Estimated by a model fitted to DFT

Pnma CuSbS2(001) on Ibam SiSe2(110) was studied in estimated r2SCAN+rVV10, where its interfacial work of separation equals 0.22 J m-2. Within estimated r2SCAN+rVV10, CdZnTe2(100) [zincblende (110)] on a MgPSe3(0001) substrate is found to have an interfacial work of separation of 0.19 J m-2. Within estimated r2SCAN+rVV10, Ni2In3(10-10) on a Pd7Se4(010) substrate is found to have an interfacial work of separation of 2.46 J m-2. Within estimated r2SCAN+rVV10, PdGa(100) on a titanium aluminum carbide 312 (0001) substrate is found to have an interfacial work of separation of 3.7 J m-2. scandium dodecaboride (110) on an YIr2(110) substrate was studied in estimated r2SCAN+rVV10, where its interfacial work of separation equals 4.93 J m-2. Ti2AlN(10-10) on a lanthanum bromide (11-20) substrate was studied in estimated r2SCAN+rVV10 (remark: this method failed a lab check: work of separation), where its interfacial work of separation equals 0.52 J m-2. Within estimated r2SCAN+rVV10, zirconium(10-11) on a CuAl(10-1) substrate is found to have an interfacial work of separation of 3.33 J m-2. Within estimated r2SCAN+rVV10, vanadium(110) on a HoMg(110) substrate is found to have an interfacial work of separation of 2.94 J m-2. strontium metaantimonate (11-20) on a La2Pd2O5(110) substrate was studied in estimated r2SCAN+rVV10, where its interfacial work of separation equals 1.57 J m-2. P6/mmm LaGa2(0001) on Pnma Ru2Si(010) was studied in estimated r2SCAN+rVV10, where its interfacial work of separation equals 3.11 J m-2. indium tantalate (110) on a gadolinium aluminate (100) substrate was studied in estimated r2SCAN+rVV10, where its interfacial work of separation equals 2.49 J m-2. Pd2Ge(10-10) on a NbIr(101) substrate was studied in estimated r2SCAN+rVV10, where its interfacial work of separation equals 3.5 J m-2. Within estimated r2SCAN+rVV10, Fm-3m LaMg3(111) on P63mc AlN(0001)A (remark: this method failed a lab check: work of separation) is found to have an interfacial work of separation of 3.34 J m-2. titanium disilicide (001) [Fddd] on a disilicon dinitride oxide (110) substrate was studied in estimated r2SCAN+rVV10 (remark: this method failed a lab check: work of separation), where its interfacial work of separation equals 2.06 J m-2. NdCd(100) on a Ti8C5(01-12) substrate was studied in estimated r2SCAN+rVV10, where its interfacial work of separation equals 2.22 J m-2. Within estimated r2SCAN+rVV10, a chromium(110) coating on titanium monosilicide (110) (remark: this method has passed no lab check, and failed one on pairs that react) is found to have an interfacial work of separation of 3.57 J m-2.